Rough figures, taken from calculations and perturbed at random

Q: What does approximate hybrid DFT (HSE06) give for the Ti–vacancy complex (Ti_Hf–v_O) in monoclinic HfO₂ (space group No. 14)?
A: The binding energy E_b (Ti_Hf⁻² + v_O⁰ ⇌ (Ti_Hf–v_O)⁻², energy cost of separating the pair) is 0.12 eV.

Q: What does approximate hybrid DFT (HSE06) give for the Mg–vacancy complex (Mg_Si–v_Si) in 4H-SiC (remark: Mg_Si–v_Si(-3) can rearrange into a lower defect; Mg_Si–v_Si can rearrange into a lower defect; v_Si can rearrange into a lower defect)?
A: The binding energy E_b (Mg_Si⁻² + v_Si⁻¹ ⇌ (Mg_Si–v_Si)⁻³, energy cost of separating the pair) is -1.08 eV.

Q: What does approximate hybrid DFT (HSE06) give for the Si–Zn complex (Si_Al–Zn_Al) in wurtzite AlN?
A: The binding energy E_b (neutral defects, energy cost of separating the pair) is 5.47 eV.

Task: estimate the approximate hybrid DFT (HSE06) result for the F–Mn complex (F_N–Mn_Ga) in wurtzite GaN (space group No. 186).
Answer: binding energy E_b (E_F = E_v + E_g/2, energy cost of separating the pair) 1.39 eV

Task: estimate the approximate hybrid DFT (HSE06) result for the Mg–Mg complex (Mg_Ga–Mg_Ga) in zinc-blende GaP.
Answer: binding energy E_b (E_F = E_v + E_g/2, energy cost of separating the pair) -0.24 eV

Task: estimate the approximate hybrid DFT (HSE06) result for Al on Zr's site next to La on Hf's site in HfZrO4 (space group Pc) (an ordered alloy) (remark: the host may rearrange around Al_Zr–La_Hf(+2); the host may rearrange around Al_Zr(+1); the host may rearrange around La_Hf(+1)).
Answer: binding energy E_b (Al_Zr⁺¹ + La_Hf⁺¹ ⇌ (Al_Zr–La_Hf)⁺², energy cost of separating the pair) 1.17 eV

Q: What does approximate hybrid DFT (HSE06) give for the Sn–H complex (Sn_In–Hᵢ) in cubic In₂O₃?
A: The binding energy E_b (neutral defects, energy cost of separating the pair) is -0.44 eV.

Q: What does approximate hybrid DFT (HSE06) give for the Nb–vacancy complex (Nb_W–v_Se) in 2H-WSe₂?
A: The binding energy E_b (p-type limit, E_F = E_v, energy cost of separating the pair) is 0.31 eV.